Surrogate-model predictions

Compound & Space group & Case & Functional & Remark & Result \\
\hline
wurtzite ZnO & P63mc & Mg on Zn's site next to Re on Zn's site & ML-HSE06 & shallow levels aren't counted & distance of the +2/+1 level below the conduction band 0.58 eV \\
2H-WSe2 & - & first-neighbour pair formed by the Ti_W substitutional defect and Ga substituting for W & ML-predicted HSE06 & shallow levels aren't counted & E(-2/-3) − E_VBM 0.96 eV \\